Machine-learning estimates, not calculations

surrogate HSE06 gives the Sn_Ga substitutional defect in the first coordination shell of the P_Ga substitutional defect in wurtzite GaN a pair binding energy (P_Ga(+2) + Sn_Ga(+1) → P_Ga–Sn_Ga(+3)) of -0.89 eV.
ML-estimated HSE06 predicts that the Ni interstitial as a nearest neighbour of a vacancy on the Ge sublattice in quartz-type GeO2 has a binding energy (positive if they attract) (v_Ge(-1) + Ni_i(0) → v_Ge–Ni_i(-1)) of 4.03 eV.
surrogate HSE06 predicts that one Be atom in place of a host Sn atom in the first coordination shell of one Zn atom in place of a host Sn atom in α-SnO [P4/nmm] has a binding energy (positive if they attract) (Be_Sn(0) + Zn_Sn(0) → Be_Sn–Zn_Sn(0)) of 0.29 eV.
ML-HSE06 predicts that the Zr_Ga-N_i complex in β-Ga2O3 has a neutral complex dissociation energy of 2.34 eV.
estimated HSE06 predicts that Re on the Al site paired with a Se_O substitution in α-Al2O3 has a E_B (neutral) of 0.66 eV.
surrogate HSE06 gives Y occupying one Al site adjacent to a single Na atom replacing Al in wurtzite AlN [P63mc] a binding energy (positive if they attract) (Na_Al(+1) + Y_Al(+1) → Na_Al–Y_Al(+2)) of 0.17 eV.
estimated HSE06 predicts that Cl on S's site next to Li on Zn's site in zinc-blende ZnS has a neutral-state association energy of 4.22 eV.
ML-HSE06 predicts that the Li_Al-V_La pair in rhombohedral LaAlO3 [R-3c] has a binding energy evaluated at mid-gap of -1 eV.
ML-estimated HSE06 gives the Li-on-Mo substitution paired with B substituting for Mo at nearest-neighbour distance in 2H-MoS2 a pair binding energy (B_Mo(-1) + Li_Mo(0) → B_Mo–Li_Mo(-1)) of 1.28 eV.
estimated HSE06 predicts that nitrogen at an oxygen site paired with an O_i interstitial in monoclinic ZrO2 has a complex binding energy with E_F at mid-gap of 0.29 eV.
ML-predicted HSE06 gives a S_Ge substitution paired with a F interstitial in SiGe, ordered as zinc blende (the real alloy is random) a binding energy in the neutral charge state of 1.58 eV.
surrogate HSE06 predicts that an extra N atom between lattice sites with one Si atom in place of a host P atom as its nearest neighbour in zinc-blende InP has a binding energy with the Fermi level at mid-gap of 0.83 eV.
ML-predicted HSE06 predicts that Ba on Si's site next to C on Si's site in β-Si3N4 has a binding energy of the +2 complex of 1.98 eV.
ML-HSE06 gives a vacancy left by a missing As atom as a nearest neighbour of one Al atom in place of a host Ga atom in zinc-blende GaAs a Fermi-level-dependent binding energy at mid-gap of 0.21 eV.
ML-predicted HSE06 predicts that the Fe_Ti-Sc_Ti pair in anatase TiO2 has a defect-pair binding energy for Fe_Ti(-1) + Sc_Ti(-1) → Fe_Ti–Sc_Ti(-2) of -0.09 eV.
ML-estimated HSE06 predicts that Be on C's site next to interstitial Mn in diamond has a binding energy (positive if they attract) (Be_C(-1) + Mn_i(+2) → Be_C–Mn_i(+1)) of 5.35 eV.